Learned estimates of DFT results for real and hypothetical materials.

Calculations on orthorhombic Hf6 Ru5 Sr1 in Immm with ML-DFT-r2SCAN yield a hyperbolic spectral bandwidth Δ(ħω) of 0.00 eV.
With ML-DFT-r2SCAN, we obtain for orthorhombic Au2 I2 Mg7 in Immm a hyperbolic spectral bandwidth Δ(ħω) of 0.07 eV.
With ML-r2SCAN+rVV10, we obtain for orthorhombic H1 Sr3 in Cmcm a hyperbolic spectral bandwidth Δ(ħω) of 0.00 eV.
With ML-DFT-r2SCAN, we obtain for rhombohedral Al3 Ge1 Sc4 in R3 a hyperbolic spectral bandwidth Δ(ħω) of 0.00 eV.
Calculations on orthorhombic Mg6 Sc1 Zn6 in C222 with ML-DFT-r2SCAN yield a hyperbolic spectral bandwidth Δ(ħω) of 0.00 eV.
Calculations on tetragonal ordered Al0.5In0.5Pd3 in P4/mmm with ML-DFT-r2SCAN yield a hyperbolic spectral bandwidth Δ(ħω) of 0.00 eV.
With ML-DFT-r2SCAN, we obtain for monoclinic Ag2 Pd2 Ta1 Ti3 Zr1 in C2/m a hyperbolic spectral bandwidth Δ(ħω) of 0.00 eV.
Calculations on tetragonal Bi2 Mn4 Pd1 in I4/mcm with ML-DFT-r2SCAN yield a hyperbolic spectral bandwidth Δ(ħω) of 0.00 eV.